Properties predicted by machine learning for materials that may not exist (not simulated directly)

When P63/mmc NbSe2(0001) on Fm-3m Rb2S(111) is calculated with ML-r2SCAN+rVV10 with HSE06 band edges (remark: this method failed a lab check), the electron barrier is 2.45 eV.